* tetragonal Hf$_7$Pd$_{35}$Bi$_{12}$ (I4/mmm, no. 139): ML-DFT-r2SCAN predicted band gap E$_g$ 0.00 eV
* TaN(110)/single-layer MoSSe (Se side down) contact: ML-r²SCAN+rVV10 with HSE06 band edges (remark: this method failed a lab check) φ$_{Bn}$ 0.61 eV
* orthorhombic SrRhNa$_2$ (Cmcm, no. 63), (010) facet: ML-DFT-r2SCAN γ$_{surf}$ 0.34 J m-2
* CsCl-type LiTl(110) on a cubic TiN(100) substrate: ML-r²SCAN+rVV10 (remark: this method failed a lab check) work of separation 1.01 J m-2
* a-Si$_{0.79}$Ca$_{0.21}$O$_{1.44}$N$_{0.23}$: ML-r²SCAN+rVV10 (remark: a learned potential made the glass) Young modulus 83 GPa
* rhombohedral CsInSiO$_4$ (R3, no. 146): ML-DFT-r2SCAN (remark: without LO-TO splitting) ω$_{max}$(Γ) 1011 1/cm
* triclinic Cs$_4$Cu$_5$O$_{10}$ (P$\bar{1}$, no. 2): ML-DFT-r2SCAN predicted band gap E$_g$ 0.74 eV
* amorphous Fe68Co12Al12B8: ML-DFT-r2SCAN (remark: a learned potential made the glass) mass density 7.06 g/cc